Estimated by a model fitted to DFT

1. rhombohedral lithium tantalate (space group R3c, #161), Ba_{i} diffusion, +2 charge state: ML-estimated HSE migration barrier 2.27 eV
2. hexagonal lanthanum oxide (space group P-3m1, #164), V_{La}-mediated C_{La} diffusion, -2 charge state: ML-estimated r²SCAN migration barrier 2.03 eV